To the reader: each result here is what a machine-learned model estimates the named functional would give, not a calculation or measurement. Some random noise has been added.

Note on the Cr(110)/rock salt-structured KCl(110) boundary decorated with an amount of B equivalent to 0.83 ML (remark: this method failed a lab check: a work of adhesion's change between two substrates): relaxed separation work (lower of the values for leaving the impurity on the film or on the substrate) with ML-r2SCAN+rVV10 is 0.71 J m-2.
For a system consisting of fluorite-structured CoSi2(110) covered first with 9.2e14 Cl atoms per square centimetre and then with NiAl(110) (remark: not checked against measurements), the ML-r2SCAN meta-GGA work of separation after relaxation is 0.0 J m-2.
Going by ML-r2SCAN+rVV10, the work of separation (relaxed separated slabs minus the joined interface, per unit area, with the impurity on its preferred side) for a film of Zn(0001) on anti-CdI2-structured Ta2C(01-12) with 4.4e14 atoms/cm² of H at the interface (remark: this method has passed no lab check, and failed one on pairs that react) should be about 2.4 J m-2.
For a layer of Pt(111) on a substrate of rutile-structured RuO2(110) with 5.1 O atoms per square nanometre sandwiched between them (remark: this method has passed no lab check, and failed one on pairs that react), the relaxed interfacial work of separation at the ML-r2SCAN+rVV10 level of theory is about 1.4 J m-2.
